Rough figures, taken from calculations and perturbed at random

Q: What does approximate DFT-HSE06 give for the complex formed by a Ga-on-As antisite and Te incorporated on the As sublattice in GaAs?
A: The binding energy (positive if they attract) (Ga_As(-2) + Te_As(+1) → Ga_As–Te_As(-1)) is 1.19 eV.

Task: estimate the approximate DFT-HSE06 result for F on O's site next to a vacancy of O in rhombohedral LaAlO3 (R-3c).
Answer: binding energy (positive if they attract) (between neutral defects) -0.32 eV

Q: What does approximate DFT-HSE06 give for the complex formed by Hf incorporated on the Si sublattice and interstitial Li in α-quartz SiO₂ (#154)?
A: The binding energy (positive if they attract) (between neutral defects) is 1.41 eV.

Q: What does approximate DFT-HSE06 give for the complex formed by F incorporated on the O sublattice and an O vacancy in rutile (TiO₂) (remark: sensitive to the host's soft mode; F_O–v_O(+3) may not be converged)?
A: The binding energy (positive if they attract) (Fermi level at the host's own trapped hole's level) is -0.06 eV.

Task: estimate the approximate DFT-HSE06 result for the complex formed by Lu incorporated on the Hf sublattice and interstitial F in monoclinic HfO₂ (#14) (remark: Lu_Hf–F_i can rearrange into a lower defect; F_i can rearrange into a lower defect).
Answer: binding energy (positive if they attract) (Lu_Hf(-1) + F_i(-1) → Lu_Hf–F_i(-2)) 0.55 eV

Q: What does approximate DFT-HSE06 give for C on S's site next to interstitial H in 2H-WS2 (P63/mmc)?
A: The binding energy (positive if they attract) (between neutral defects) is 3.4 eV.

Task: estimate the approximate DFT-HSE06 result for Mn on Ga's site next to interstitial F in wurtzite GaN (P63mc) (remark: Mn_Ga–F_i can rearrange into a lower defect; F_i can rearrange into a lower defect).
Answer: binding energy (positive if they attract) (Mn_Ga(+1) + F_i(-1) → Mn_Ga–F_i(0)) 0.77 eV

Q: What does approximate DFT-HSE06 give for the complex formed by Mg incorporated on the Al sublattice and interstitial Cu in sapphire (Al₂O₃) (remark: Mg_Al–Cu_i can rearrange into a lower defect)?
A: The binding energy (positive if they attract) (between neutral defects) is 7.38 eV.

Task: estimate the approximate DFT-HSE06 result for F on O's site next to a vacancy of In in bixbyite In2O3 (Ia-3) (remark: the host may rearrange around F_O–v_In(+1)).
Answer: binding energy (positive if they attract) (F_O(+1) + v_In(0) → F_O–v_In(+1)) 1.41 eV

Q: What does approximate DFT-HSE06 give for the complex formed by Ge incorporated on the Si sublattice and a Si-on-C antisite in 4H-SiC (remark: Ge_Si–Si_C(0) can rearrange into a lower defect)?
A: The binding energy (positive if they attract) (Ge_Si(0) + Si_C(0) → Ge_Si–Si_C(0)) is -0.08 eV.

Q: What does approximate DFT-HSE06 give for Cl on O's site next to N on O's site in β-Ga2O3 (C2/m)?
A: The binding energy (positive if they attract) (Fermi level at mid-gap) is 0.26 eV.